# Output of a DFT surrogate (not calculations)

Calculations on MgCu₆Zn₅ (C2/m, No. 12) with ML-r2SCAN meta-GGA yield a Drude plasma frequency of 8.53 eV.